{"compound": "RbCaRhH6", "space_group": "F-43m", "method": "ML-r2SCAN meta-GGA", "predicted least direct gap with spin-orbit coupling [eV]": 3.2}
{"compound": "Zr3O3N2", "space_group": "Cm", "method": "ML-r2SCAN meta-GGA", "mean longitudinal polar phonon [meV]": 84}
{"compound": "Ca2MnZn2As2O2", "space_group": "I4/mmm", "method": "ML-r2SCAN meta-GGA", "bulk over shear modulus": 1.8}
{"compound": "Y2MnPd4Ge3", "space_group": "P-4m2", "method": "ML-r2SCAN meta-GGA", "resistivity times mean free path along worst axis [×10⁻¹⁶ Ω m²]": 37}
{"compound": "SrAu2Sn", "space_group": "Pnma", "method": "ML-r2SCAN meta-GGA", "reflectance (550 nm) [%]": 56}
{"compound": "BiMnSbS4(130) surface", "space_group": "Cmc21", "method": "ML-r2SCAN+rVV10", "predicted gap at face [eV]": 1.2}
{"compound": "Zr7Tl2C6", "space_group": "R-3m", "method": "ML-r2SCAN meta-GGA", "permittivity at 633 nm (ε2)": 18}
{"compound": "Li4Zn7CoPd6Se16", "space_group": "P21/c", "method": "ML-r2SCAN+rVV10", "vibrational free energy (200 K) [meV/atom]": 4}
{"compound": "FeOIrPd", "space_group": "F-43m", "method": "ML-r2SCAN meta-GGA", "reflectance (633 nm) [%]": 57}
{"compound": "Sr4GeN4", "space_group": "Imm2", "method": "ML-r2SCAN meta-GGA", "elastic constant (C11) [GPa]": 133}
{"compound": "Ag2MgP2Ge6", "space_group": "C2/c", "method": "ML-r2SCAN+rVV10", "vibrational free energy (100 K) [meV/atom]": 29}
{"compound": "ReRu2Al8", "space_group": "Immm", "method": "ML-r2SCAN meta-GGA", "interband ε2 (2 eV)": 11}
{"compound": "Cu2N3S3", "space_group": "Pm", "method": "ML-r2SCAN meta-GGA", "mean sound speed [km/s]": 2.1}
{"compound": "Ce3PuO8", "space_group": "Cmmm", "system": "Nb on Pu's site, in the growth that favours it most", "method": "ML-r2SCAN with HSE06 band edges", "remark": "further charges may be stable", "formation energy with Fermi level at valence band top (charge +2) [eV]": -1.7}
{"compound": "CaAg2S2", "space_group": "P-3m1", "method": "ML-r2SCAN meta-GGA", "isochoric specific heat at 298 K [J/(g K)]": 0.37}
{"compound": "La8AlZn4Co2Pt4", "space_group": "I4/mmm", "method": "ML-r2SCAN meta-GGA", "predicted band gap with spin-orbit coupling [eV]": 0.0}